Approximate values: calculated results with some random noise added.

In approximate DFT-HSE06, the complex binding energy (Si$_{Al}$ (q = +1) + H$_{i}$ (q = -1) ⇌ (Si$_{Al}$–H$_{i}$) (q = 0), energy released on pairing) associated with Si$_{Al}$–H$_{i}$ in aluminum arsenide is 0.63 eV.
Note that the approximate r2SCAN+rVV10 with HSE06 band edges conduction band offset ΔE$_{c}$ (positive if lower in HfNCl) for SnSe2 on HfNCl is -1.06 eV.
Entry for B$_{Be}$–H$_{i}$ in wurtzite beryllia (remark: B_Be–H_i(-4) may not be converged; B_Be(-4) can rearrange into a lower defect; B_Be(-4) may not be converged): approximate DFT-HSE06 complex binding energy (Fermi level at the conduction band minimum, energy released on pairing) = -0.10 eV.
The approximate DFT-r2SCAN prediction for the E$_{seg}$ (relative to bulk In$_{0.5}$Al$_{0.5}$As) of sulfur occupying the arsenic site at the boundary between the In$_{0.5}$Al$_{0.5}$As layer and the underlying In$_{0.5}$Ga$_{0.5}$As(001) (1.44×10¹⁴/cm²) is about -0.1 eV.
As for diffusion of the As$_{N}$-v$_{N}$ complex in titanium mononitride, the highest saddle-point energy for solute jumps with approximate DFT-r2SCAN comes out at 3.84 eV.
What does approximate DFT-r2SCAN give for the GB segregation energy at the energetically preferred site of the Ta host with Zn solute at T = 800 K? -1.23 eV.
Property: valence band offset ΔE$_{v}$ (positive if lower in InAs$_{0.5}$P$_{0.5}$); system: the InAs/InP$_{0.5}$As$_{0.5}$ heterojunction, pseudomorphic on GaSb(001); approximate HSE06+SOC value: about 0.11 eV.
Using approximate DFT-HSE06, we find that the metastable (-1/0) acceptor level above the valence band for Ti vacancy in anatase TiO2 (I41/amd) (remark: the host may rearrange around v_Ti(0)) is 2.25 eV.
If you need the valence band offset ΔE$_{v}$ (positive if lower in Si$_{0.25}$Ge$_{0.75}$) for the Ge/Ge$_{0.75}$Si$_{0.25}$ heterojunction, pseudomorphic on Ge(001), approximate HSE06+SOC gives 0.3 eV.
Within approximate DFT-r2SCAN, the migration barrier E$_{m}$ in the [0 0 1] direction for In$_{i}$ diffusion in zircon-type hafnium orthosilicate (I4$_{1}$/amd, q=+1) comes to 0.1 eV.
The approximate DFT-HSE06 functional places the highest saddle-point energy for solute jumps for diffusion of the F$_{O}$-v$_{O}$ complex in monoclinic hafnium dioxide (P2$_{1}$/c, q=+3) (remark: The guest and the vacancy have formal charges of one sign, so they may repel, and be kept together only by the definition) at 1.35 eV.
The entry for F on O's site next to a vacancy of O in Si2N2O (Cmc21) records the approximate DFT-HSE06 complex binding energy (F$_{O}$ (q = -1) + v$_{O}$ (q = 0) ⇌ (F$_{O}$–v$_{O}$) (q = -1), energy released on pairing) as about 0.19 eV.
Turning to the Al$_{0.5625}$In$_{0.4375}$Sb/Ga$_{0.3125}$Al$_{0.6875}$Sb heterojunction, pseudomorphic on GaSb(001), the approximate HSE06+SOC valence band offset ΔE$_{v}$ (positive if lower in Al$_{0.6875}$Ga$_{0.3125}$Sb) amounts to 0.24 eV.
In the approximate DFT-HSE06 description of diffusion of the Be$_{Zn}$-v$_{Zn}$ complex in zinc(II) oxide (q=-2), the highest saddle-point energy for solute jumps is about 1.58 eV.
At the approximate HSE06+SOC level, the Φ$_{Bn}$ shift for a-Ti$_{0.50}$Si$_{0.50}$/Si contact sample #7 with Si-site Sb in the film (site #1, neighbors 3 × Ti, 2 × Si) is -0.01 eV.
What does approximate DFT-HSE06 give for the E$_{seg}$ (relative to bulk In$_{0.5}$Al$_{0.5}$As) of Te in place of As or P at the interface of In0.5Al0.5As on InP(001) (1.43×10¹⁴ per cm²)? about -0.01 eV.
Modelling Se substituting for Si in plane 1 (site 1, 4 Si neighbors) at the a-Ti$_{0.50}$Si$_{0.50}$/Si interface, sample 19 with approximate r2SCAN (VASP, relaxed), one finds that the Φ$_{Bn}$ shift is -0.1 eV.
The approximate r2SCAN (VASP, unrelaxed) value of the segregation energy relative to the bulk for wide sample 3 of the S-doped a-Ti$_{0.50}$(Si,Ge)0.50/Si$_{0.5}$Ge$_{0.5}$ junction (dopant in place of Ge at film site 1, 5 Ti + 1 Ge coordination) is about -3.2 eV.
